Estimates for ideal, clean interfaces

crystal & theory & remark & work of separation [J m⁻²] \\
\hline
KO(111) (Cmce) on Sr3P2O8(0001) (R-3m) & surrogate r2SCAN+rVV10 & - & 0.61 \\
FeNi3(100) (Pm-3m) on TiSi2(010) (Cmcm) & surrogate r2SCAN+rVV10 & - & 6.07 \\
Ni3C(11-23) (R-3c) on SiO2(110) (I-42d) & surrogate r2SCAN+rVV10 & this method failed a lab check: work of separation & 1.69 \\
LaNi2(111) (Fd-3m) on Hf3AlN(021) (Cmcm) & surrogate r2SCAN+rVV10 & - & 2.68 \\
FePt(001) (P4/mmm) on K2PdCl4(100) (P4/mmm) & surrogate r2SCAN+rVV10 & this method failed a lab check: work of separation & 0.09 \\
RhSi(100) (P213) on PtIn2(110) (Fm-3m) & surrogate r2SCAN+rVV10 & - & 2.15 \\
Y(0001)/AlF3(01−12) stack & surrogate r2SCAN+rVV10 & this method failed a lab check: a work of adhesion's change between two substrates & 1.21 \\
Co2MnSi(111) (Fm-3m) on Ni3Ge(100) (Pm-3m) & surrogate r2SCAN+rVV10 & - & 4.49 \\
HfSe2(0001) (P-3m1) on MgGeO3(11-1) (C2/c) & surrogate r2SCAN+rVV10 & - & 0.33 \\
MoP2(021) (Cmc21) on PtS(110) (P42/mmc) & surrogate r2SCAN+rVV10 & this method failed a lab check: work of separation & 1.91 \\
Ta4N5(100) (I4/m) on Mo2N(001) (I41/amd) & surrogate r2SCAN+rVV10 & - & 2.8 \\
CoSn2(100) (I4/mcm) on IrGe4(0001) (P3121) & surrogate r2SCAN+rVV10 & - & 1.94 \\